These calculated values have been blurred a little, so none is exact

- 4H-SiC (P63mc), vanadium (V, which isn't a vacancy) on Si's site: approximate HSE06 (+/0) CTL below the CBM 2.26 eV
- wurtzite GaN (P63mc), complex of a boron atom occupying a gallium site and a gallium vacancy: approximate HSE06 (remark: B_Ga–v_Ga can rearrange into a lower defect) reaction energy gain for B_Ga(0) + v_Ga(-3) → B_Ga–v_Ga(-3) 0.19 eV
- C, Ag(i)^+1, diamond-cubic: approximate HSE06 migration barrier (in all three dimensions) 3.61 eV
- low quartz (SiO2), nitrogen on the oxygen site beside a F_O substitution: approximate HSE06 (remark: F_O–N_O(0) has rearranged away from the named sites; the host may rearrange around F_O(0)) binding energy (positive if they attract) (between neutral defects) 5.71 eV
- wurtzite ZnO, vacancy on the O sublattice adjacent to substitutional Li on the Zn site: approximate HSE06 (remark: Li_Zn probably holds its hole too weakly here) binding energy of the complex formed via Li_Zn(-1) + v_O(+2) → Li_Zn–v_O(+1) 1.87 eV
- silicon, S substituting for Si paired with Te on the Si site: approximate HSE06 binding energy of the pair in charge state +2 1.79 eV
- corundum (Al2O3), C-on-O substitution and Zn at a site normally held by Al on neighbouring sites: approximate HSE06 (remark: C_O–Zn_Al(+5) may not be converged; the host may rearrange around C_O–Zn_Al(+5); C_O(+6) may not be converged) binding energy (positive if they attract) (C_O(+6) + Zn_Al(-1) → C_O–Zn_Al(+5)) 3.58 eV
- zinc-blende GaAs, Si substituting for Ga beside Cu replacing a Ga atom: approximate HSE06 binding energy for Cu_Ga(-1) + Si_Ga(+1) → Cu_Ga–Si_Ga(0) 0.29 eV
- zinc-blende BAs, As replacing a B atom next to Si substituting for B: approximate HSE06 pair binding energy for a Fermi level at mid-gap -0.44 eV
- fluorite CaF2, La at a site normally held by Ca adjacent to the F vacancy: approximate HSE06 binding energy (positive if they attract) (La_Ca(+1) + v_F(-1) → La_Ca–v_F(0)) 0.91 eV
- monoclinic ZrO2, interstitial F beside a F_i interstitial: approximate HSE06 (remark: the host may rearrange around F_i–F_i(0); the host may rearrange around F_i(0); F_i can rearrange into a lower defect) energy released by the reaction F_i(0) + F_i(0) → F_i–F_i(0) 1.72 eV
- 2H-MoS2 (P63/mmc), C on S's site next to F on S's site: approximate HSE06 (remark: at or just beyond a band edge in HSE06) location of ε(-2/-3) above the valence band edge 1.69 eV
- zinc-blende GaP, vacancy on the P sublattice and Te occupying one P site on neighbouring sites: approximate HSE06 (remark: Te_P–v_P can rearrange into a lower defect; v_P can rearrange into a lower defect) neutral-state association energy 1.69 eV
- baddeleyite-type HfO2, Li interstitial in the first coordination shell of La at a site normally held by Hf: approximate HSE06 fixed-charge binding energy for La_Hf(0) + Li_i(+1) → La_Hf–Li_i(+1) 0.03 eV
- SiGe, ordered as zinc blende (the real alloy is random), substitutional B on the Ge sublattice next to substitutional B on the Si sublattice: approximate HSE06 (remark: at or just beyond a band edge in HSE06) ε(0/-2) referenced to the valence band edge 0.27 eV
- Ta (Im-3m), Nb(Ta) diffusing via V(Ta), bcc: approximate r2SCAN activation energy for migration (in all three dimensions) 1.25 eV
- Al (Fm-3m), Pt_Al bound to a nearest-neighbour Al vacancy, fcc: approximate r2SCAN migration energy (in all three dimensions) 0.83 eV
- YOF, C interstitial in charge state -2, rhombohedral: approximate HSE06 (remark: At the highest saddle the closed shell isn't the lowest electronic state) migration energy (within the (0 0 1) plane) 2.32 eV
- garnet Y3Al5O12, diffusing In interstitials carrying total charge +1: approximate r2SCAN activation energy for migration (in all three dimensions) 0.56 eV
- h-BN (P63/mmc), B_N-Si_B complex: approximate HSE06 complex binding energy for total charge -1 2.25 eV
- 2H-WSe2, O on Se's site next to Ta on W's site: approximate HSE06 binding energy evaluated at the conduction band's bottom 0.16 eV
- beta-Ga2O3 (C2/m), Ge_Ga-H_i pair: approximate HSE06 binding energy (positive if they attract) (Ge_Ga(+1) + H_i(+1) + 2 e⁻ → Ge_Ga–H_i(0)) 0.77 eV
- wurtzite AlN (P63mc), Si substituting for Al adjacent to the Li_Al substitutional defect: approximate HSE06 binding energy (positive if they attract) (Li_Al(0) + Si_Al(+1) → Li_Al–Si_Al(+1)) -0.06 eV
- TiO2 (P42/mnm), interstitially diffusing Cu in the +2 charge state, rutile, unpaired electrons: 1: approximate r2SCAN energy barrier for diffusion (excluding formation) (along [0 0 1]) 0.31 eV